{"compound": "TiS2", "space_group": "P-3m1", "system": "neutral Ti vacancy, Ti-rich", "method": "ML-r2SCAN+rVV10", "formation energy before relaxation [eV]": 8.1}
{"compound": "Mg3HfZn4", "space_group": "No. 139", "method": "ML-r2SCAN meta-GGA", "elastic stiffness C33 [GPa]": 98}